Q: What does ML-r2SCAN+rVV10 give for a Zn(0001)/Si-terminated La<sub>2</sub>SiO<sub>5</sub>(010) stack (remark: this method failed a lab check)?
A: The work of separation W<sub>sep</sub> is 0.62 J/m^2.

Q: What does ML-r2SCAN+rVV10 give for Hf(0001) on CoSi(001) (FeSi structure) (remark: this method failed a lab check)?
A: The work of separation W<sub>sep</sub> is 4.37 J/m^2.

Task: estimate the ML-r2SCAN+rVV10 result for a TiAl(101)/Pt<sub>2</sub>Si(112) stack (remark: this method failed a lab check).
Answer: work of separation W<sub>sep</sub> 3.74 J/m^2

Task: estimate the ML-r2SCAN+rVV10 result for a CuZn(110)/MgF<sub>2</sub>(110) stack (remark: this method failed a lab check).
Answer: work of separation W<sub>sep</sub> 0.48 J/m^2

Task: estimate the ML-r2SCAN+rVV10 result for an Au(001)/V-terminated V<sub>2</sub>AlC(0001) stack (remark: this method failed a lab check).
Answer: work of separation W<sub>sep</sub> 4.33 J/m^2

Task: estimate the ML-r2SCAN+rVV10 result for Rh(111) on Nb-ended Nb2AlC(0001) (211 MAX structure) (remark: this method failed a lab check).
Answer: work of separation W<sub>sep</sub> 6.14 J/m^2

Task: estimate the ML-r2SCAN+rVV10 result for a Ta(110)/TaSi<sub>2</sub>(10−11) stack (remark: this method failed a lab check).
Answer: work of separation W<sub>sep</sub> 4.31 J/m^2

Q: What does ML-r2SCAN+rVV10 give for a W(110)/W<sub>2</sub>C(111) stack (remark: this method failed a lab check)?
A: The work of separation W<sub>sep</sub> is 4.64 J/m^2.

Q: What does ML-r2SCAN+rVV10 give for an Al(111)/VC(110) stack (remark: this method failed a lab check)?
A: The work of separation W<sub>sep</sub> is 3.78 J/m^2.

Task: estimate the ML-r2SCAN+rVV10 result for a Mo(110)/Ca-terminated CaSnO<sub>3</sub>(010) stack (remark: this method failed a lab check).
Answer: work of separation W<sub>sep</sub> 1.35 J/m^2

Q: What does ML-r2SCAN+rVV10 give for a Ti(0001)/Ta<sub>2</sub>O<sub>5</sub>(110) stack (remark: this method failed a lab check)?
A: The work of separation W<sub>sep</sub> is 3.03 J/m^2.

Task: estimate the ML-r2SCAN+rVV10 result for a Nb(110)/Si-terminated Ti<sub>3</sub>SiC<sub>2</sub>(0001) stack (remark: this method failed a lab check).
Answer: work of separation W<sub>sep</sub> 4.81 J/m^2

Task: estimate the ML-r2SCAN+rVV10 result for a Pd(001)/ZnO(11−20) stack (remark: this method failed a lab check).
Answer: work of separation W<sub>sep</sub> 1.64 J/m^2

Q: What does ML-r2SCAN+rVV10 give for a K(110)/TeO<sub>2</sub>(101) stack (remark: this method failed a lab check)?
A: The work of separation W<sub>sep</sub> is 1.18 J/m^2.

Q: What does ML-r2SCAN+rVV10 give for Sb(0001) on B-ended Mo2B(001) (CuAl2 structure) (remark: this method failed a lab check)?
A: The work of separation W<sub>sep</sub> is 1.21 J/m^2.

Task: estimate the ML-r2SCAN+rVV10 result for a Ni(111)/VC(110) stack (remark: this method failed a lab check).
Answer: work of separation W<sub>sep</sub> 4.84 J/m^2